Q: What does ML-HSE06 + SOC give for In0.0625Ga0.9375As/In0.75Al0.25P on GaAs(001) (remark: this method failed a lab check)?
A: The electron barrier from the first layer into the second is 0.29 eV.

Task: estimate the ML-HSE06 + SOC result for the interface of HgxCd1−xS (x = 0.4375) with In0.25Al0.1875Ga0.5625As0.25Sb0.75, strained to GaSb (001) (remark: this method failed a lab check).
Answer: electron barrier from the first layer into the second 0.79 eV

Q: What does ML-HSE06 + SOC give for the interface of Si1−xGex (x = 0.9375) with Si0.6875Ge0.21875Sn0.09375, strained to Ge (110) (remark: this method failed a lab check)?
A: The electron barrier from the first layer into the second is -0.20 eV.

Task: estimate the ML-HSE06 + SOC result for AlAs0.375Sb0.625/GaSb on GaAs(001) (remark: this method failed a lab check).
Answer: electron barrier from the first layer into the second 0.22 eV

Q: What does ML-HSE06 + SOC give for the interface of Zn0.8125Mg0.1875Se0.1875Te0.8125 with InxGa1−xAs (x = 0.8125), strained to GaSb (001) (remark: this method failed a lab check)?
A: The electron barrier from the first layer into the second is -1.36 eV.

Q: What does ML-HSE06 + SOC give for the interface of In0.1875Al0.125Ga0.6875As with AlAs1−xPx (x = 0.375), strained to GaAs (001) (remark: this method failed a lab check)?
A: The electron barrier from the first layer into the second is -0.01 eV.

Q: What does ML-HSE06 + SOC give for the interface of AlxGa1−xAs (x = 0.875) with InxAl1−xAs (x = 0.875), strained to GaAs (001) (remark: this method failed a lab check)?
A: The electron barrier from the first layer into the second is -0.62 eV.

Task: estimate the ML-HSE06 + SOC result for the interface of InxGa1−xAs (x = 0.625) with In0.875Ga0.125As0.125P0.875, strained to InP (001) (remark: this method failed a lab check).
Answer: electron barrier from the first layer into the second 0.34 eV

Q: What does ML-HSE06 + SOC give for the interface of GaP with In0.375Al0.0625Ga0.5625As0.125P0.875, strained to GaP (110) (remark: this method failed a lab check)?
A: The electron barrier from the first layer into the second is -0.33 eV.

Task: estimate the ML-HSE06 + SOC result for the interface of AlAs1−xPx (x = 0.9375) with InxAl1−xAs (x = 0.0625), strained to GaAs0.3125P0.6875 (001) (remark: this method failed a lab check).
Answer: electron barrier from the first layer into the second 0.19 eV

Q: What does ML-HSE06 + SOC give for the interface of In0.8125Ga0.1875As0.75P0.25 with HgxCd1−xS (x = 0.0625), strained to InP (001) (remark: this method failed a lab check)?
A: The electron barrier from the first layer into the second is 0.05 eV.

Q: What does ML-HSE06 + SOC give for In0.3125Ga0.6875As0.75Sb0.25/In0.5Al0.5As0.375P0.625 on InP(001) (remark: this method failed a lab check)?
A: The electron barrier from the first layer into the second is 0.60 eV.

Q: What does ML-HSE06 + SOC give for InAs0.4375P0.5625/GaSb on InP(001) (remark: this method failed a lab check)?
A: The electron barrier from the first layer into the second is 0.76 eV.

Task: estimate the ML-HSE06 + SOC result for the interface of Si1−xGex (x = 0.5625) with In0.1875Ga0.8125As0.5625P0.4375, strained to Al0.8125Ga0.1875Sb (001) (remark: this method failed a lab check).
Answer: electron barrier from the first layer into the second 0.25 eV

Q: What does ML-HSE06 + SOC give for ZnS0.1875Se0.8125/In0.25Al0.75As0.8125Sb0.1875 on GaAs(001) (remark: this method failed a lab check)?
A: The electron barrier from the first layer into the second is 0.09 eV.

Q: What does ML-HSE06 + SOC give for the interface of InAs1−xPx (x = 0.625) with GaAs, strained to InP (001) (remark: this method failed a lab check)?
A: The electron barrier from the first layer into the second is 0.09 eV.

Task: estimate the ML-HSE06 + SOC result for the interface of InxGa1−xP (x = 0.125) with AlAs1−xPx (x = 0.1875), strained to AlP (001) (remark: this method failed a lab check).
Answer: electron barrier from the first layer into the second -0.50 eV

Q: What does ML-HSE06 + SOC give for the interface of InxGa1−xAs (x = 0.75) with InxAl1−xAs (x = 0.0625), strained to InP0.875Sb0.125 (001) (remark: this method failed a lab check)?
A: The electron barrier from the first layer into the second is 0.81 eV.

Task: estimate the ML-HSE06 + SOC result for the interface of In0.5625Al0.3125Ga0.125P with InxAl1−xP (x = 0.0625), strained to In0.75Al0.25As (001) (remark: this method failed a lab check).
Answer: electron barrier from the first layer into the second -0.33 eV

Q: What does ML-HSE06 + SOC give for the interface of In0.0625Ga0.9375As0.5625Sb0.4375 with In0.8125Al0.1875As0.875P0.125, strained to InP (001) (remark: this method failed a lab check)?
A: The electron barrier from the first layer into the second is -0.24 eV.

Q: What does ML-HSE06 + SOC give for the interface of InxGa1−xAs (x = 0.375) with In0.375Al0.125Ga0.5As, strained to GaAs (001) (remark: this method failed a lab check)?
A: The electron barrier from the first layer into the second is 0.16 eV.

Q: What does ML-HSE06 + SOC give for the interface of InP with InxAl1−xAs (x = 0.875), strained to GaAs0.3125Sb0.6875 (001) (remark: this method failed a lab check)?
A: The electron barrier from the first layer into the second is -0.30 eV.

Q: What does ML-HSE06 + SOC give for the interface of GaAs1−xSbx (x = 0.375) with Al0.25Ga0.75As0.0625Sb0.9375, strained to GaAs0.6875Sb0.3125 (001) (remark: this method failed a lab check)?
A: The electron barrier from the first layer into the second is 0.38 eV.

Task: estimate the ML-HSE06 + SOC result for the interface of InxAl1−xAs (x = 0.375) with AlAs1−xPx (x = 0.8125), strained to Zn0.625Cd0.375Se (001) (remark: this method failed a lab check).
Answer: electron barrier from the first layer into the second -0.48 eV